Ta6V8GeBiP14 in P-1 by ML-DFT (r2SCAN) => bulk modulus B_0 149 GPa